Surrogate-model predictions

According to ML-predicted r2SCAN+rVV10, a hexagonal Ru(0001)/rock-salt NdTe(100) junction has a work of separation per unit area of 2.4 J/m². According to ML-predicted r2SCAN+rVV10, a body-centered tetragonal In(101)/rhombohedral NiS(101̄1) junction has a work of separation per unit area of 1.4 J/m².